Machine-learning estimates, not calculations

Calculations on an YbHg(111) [Pm-3m]/LaRh2(111) [Fd-3m] junction with ML-r2SCAN+rVV10 yield an ideal work of separation (W_sep) of 2.47 J m⁻².
Calculations on P21/c Ba2Bi2O5(100) on Fm-3m AgCl(100) with ML-r2SCAN+rVV10 yield an ideal work of separation (W_sep) of 0.58 J m⁻².
With ML-r2SCAN+rVV10, we obtain for Pnma IrSi(101) on I4/mmm Ba2ZrO4(001) (remark: this method failed a lab check: work of separation) an ideal work of separation (W_sep) of 1.53 J m⁻².
With ML-r2SCAN+rVV10, we obtain for a PdGe(111) [Pnma]/Hf(0001) [P63/mmc] junction an ideal work of separation (W_sep) of 3.87 J m⁻².
Calculations on a VRh3(100) [Pm-3m]/Pt2Si(112) [I4/mmm] junction with ML-r2SCAN+rVV10 yield an ideal work of separation (W_sep) of 4.27 J m⁻².
Calculations on a TaGe2(0001) [P6222]/Al(111) [Fm-3m] junction with ML-r2SCAN+rVV10 yield an ideal work of separation (W_sep) of 2.89 J m⁻².
Calculations on an ErSb(100) [Fm-3m]/Li(100) [Im-3m] junction with ML-r2SCAN+rVV10 yield an ideal work of separation (W_sep) of 1.28 J m⁻².
Calculations on a HfC(100) [Fm-3m]/CaO2(001) [I4/mmm] junction with ML-r2SCAN+rVV10 (remark: this method failed a lab check: work of separation) yield an ideal work of separation (W_sep) of 1.65 J m⁻².
Calculations on a Mg(0001) [P63/mmc]/WC(10-10) [P-6m2] junction with ML-r2SCAN+rVV10 yield an ideal work of separation (W_sep) of 2.73 J m⁻².
Calculations on a Ce(111)/Zr-terminated 211 MAX-type Zr2SnC(0001) stack with ML-r2SCAN+rVV10 (remark: this method has passed no lab check, and failed one on pairs that react) yield a separation work of 2.65 J m⁻².
Calculations on P63/mmc Zn(0001) on Fm-3m ZrB12(100) with ML-r2SCAN+rVV10 yield an ideal work of separation (W_sep) of 1.97 J m⁻².
With ML-r2SCAN+rVV10, we obtain for P6/mmm BaAg5(10-10) on Fm-3m ZrN(100) an ideal work of separation (W_sep) of 1.46 J m⁻².
With ML-r2SCAN+rVV10, we obtain for a Ta2GaC(0001) [P63/mmc]/Li2Te(110) [Fm-3m] junction (remark: this method failed a lab check: work of separation) an ideal work of separation (W_sep) of 1.47 J m⁻².
Calculations on a Nb3S4(10-10) [P63/m]/Sn(101) [I41/amd] junction with ML-r2SCAN+rVV10 yield an ideal work of separation (W_sep) of 1.45 J m⁻².
With ML-r2SCAN+rVV10, we obtain for a Fe(110) [Im-3m]/V2AlC(10-10) [P63/mmc] junction an ideal work of separation (W_sep) of 2.94 J m⁻².
With ML-r2SCAN+rVV10, we obtain for an YB12(110) [Fm-3m]/NdSb(100) [Fm-3m] junction an ideal work of separation (W_sep) of 1.91 J m⁻².
With ML-r2SCAN+rVV10, we obtain for a Xe(110) [Fm-3m]/SnF3(110) [Fm-3m] junction an ideal work of separation (W_sep) of 0.2 J m⁻².
With ML-r2SCAN+rVV10, we obtain for a NbN(10-10) [P-6m2]/PbTiO3(210) [P4mm] junction (remark: this method failed a lab check: work of separation) an ideal work of separation (W_sep) of 1.12 J m⁻².
Calculations on a TaRu(111) [P4/mmm]/ZrN(100) [Fm-3m] junction with ML-r2SCAN+rVV10 yield an ideal work of separation (W_sep) of 3.05 J m⁻².
With ML-r2SCAN+rVV10, we obtain for a Pt2B(0001) [P63/mmc]/Ba3Nb2O8(0001) [R-3m] junction (remark: this method failed a lab check: work of separation) an ideal work of separation (W_sep) of 0.57 J m⁻².
Calculations on a NbPd3(101) [I4/mmm]/InBi(001) [P4/nmm] junction with ML-r2SCAN+rVV10 yield an ideal work of separation (W_sep) of 2.54 J m⁻².
Calculations on a Ca(110) [Fm-3m]/Mg(10-11) [P63/mmc] junction with ML-r2SCAN+rVV10 yield an ideal work of separation (W_sep) of 1.12 J m⁻².
Calculations on P213 PtAl(110) on Fddd Ag2SeO4(011) with ML-r2SCAN+rVV10 (remark: this method failed a lab check: work of separation) yield an ideal work of separation (W_sep) of 2.16 J m⁻².
With ML-r2SCAN+rVV10, we obtain for P-3m1 HfS2(0001) on Pmmm KAuO2(001) an ideal work of separation (W_sep) of 0.34 J m⁻².